Surrogate-model predictions

ML-r2SCAN+rVV10 run on Co(0001) coating on Si2N2O(010) (remark: this method failed its lab check) finished: work of separation W_sep = 2.46 J/m^2
ML-r2SCAN+rVV10 run on Pm-3m VIr3(111) on P6/mmm SrPd5(0001) finished: work of separation W_sep = 4.39 J/m^2
ML-r2SCAN+rVV10 run on Co2B(101) (I4/mcm) on ThTe(100) (Pm-3m) finished: work of separation W_sep = 4.78 J/m^2
ML-r2SCAN+rVV10 run on Ce(001) on ZnTiO3(0001) (ilmenite structure) (remark: this method failed a lab check: a work of adhesion's change between two substrates) finished: work of separation W_sep = 2.39 J/m^2
ML-r2SCAN+rVV10 run on Ti5Te4(110) (I4/m) on HgIn(01-12) (R-3m) finished: work of separation W_sep = 0.72 J/m^2
ML-r2SCAN+rVV10 run on AlAs(110) (F-43m) on KTbS2(10-14) (R-3m) finished: work of separation W_sep = 0.67 J/m^2
ML-r2SCAN+rVV10 run on Ca3WO6(001) (P21/c) on CuAlO2(10-10) (P63/mmc) finished: work of separation W_sep = 0.76 J/m^2
ML-r2SCAN+rVV10 run on Cu(111) (Fm-3m) on YPtSb(100) (F-43m) (remark: this method failed a lab check: work of separation) finished: work of separation W_sep = 2.06 J/m^2
ML-r2SCAN+rVV10 run on Y3Ge5(010) (Fdd2) on BAs(111)A (F-43m) (remark: this method failed a lab check: work of separation) finished: work of separation W_sep = 1.67 J/m^2
ML-r2SCAN+rVV10 run on AlB2(0001) (P6/mmm) on C(110) (Fd-3m) (remark: this method failed a lab check: work of separation) finished: work of separation W_sep = 4.45 J/m^2
ML-r2SCAN+rVV10 run on Ta2GaC(0001) (P63/mmc) on Mo2GaC(0001) (P63/mmc) finished: work of separation W_sep = 6.75 J/m^2
ML-r2SCAN+rVV10 run on Im-3m Fe(110) on P63/mmc MoS2(0001) (remark: this method failed a lab check: work of separation) finished: work of separation W_sep = 1.45 J/m^2
ML-r2SCAN+rVV10 run on Si2N2O(010) (Cmc21) on RbCl(100) (Fm-3m) finished: work of separation W_sep = 1.41 J/m^2
ML-r2SCAN+rVV10 run on Pm-3m ScPt3(110) on Pnma SrGd2O4(001) (remark: this method failed a lab check: work of separation) finished: work of separation W_sep = 1.72 J/m^2
ML-r2SCAN+rVV10 run on Pm-3n V3Si(111) on Fm-3m NbN(100) finished: work of separation W_sep = 3.49 J/m^2
ML-r2SCAN+rVV10 run on P41212 SiO2(101) on Cmc21 Si2N2O(010) finished: work of separation W_sep = 2.44 J/m^2
ML-r2SCAN+rVV10 run on P63/mmc Zr2InN(10-10) on R3m NiS(02-21) finished: work of separation W_sep = 2.28 J/m^2
ML-r2SCAN+rVV10 run on Pd2Si(0001) (P-62m) on CaO2H2(0001) (P-3m1) (remark: this method failed a lab check: work of separation) finished: work of separation W_sep = 0.57 J/m^2
ML-r2SCAN+rVV10 run on CuSe2(010) (Pnnm) on ZrO2(001) (P42/nmc) (remark: this method failed a lab check: work of separation) finished: work of separation W_sep = 0.32 J/m^2
ML-r2SCAN+rVV10 run on RhSi(111) (P213) on Co2B(101) (I4/mcm) finished: work of separation W_sep = 4.02 J/m^2
ML-r2SCAN+rVV10 run on Fm-3m Cs2SnCl6(111) on Pmn21 Cu2HgSiS4(010) finished: work of separation W_sep = 0.25 J/m^2
ML-r2SCAN+rVV10 run on CaAg(001) (Cmcm) on C(0001) (P63/mmc) finished: work of separation W_sep = 0.66 J/m^2
ML-r2SCAN+rVV10 run on BaSe3(001) (P-421m) on CdSe(11-20) (P63mc) finished: work of separation W_sep = 0.5 J/m^2
ML-r2SCAN+rVV10 run on AlF3(01-12) (R-3c) on MgI2(0001) (P-3m1) finished: work of separation W_sep = 0.16 J/m^2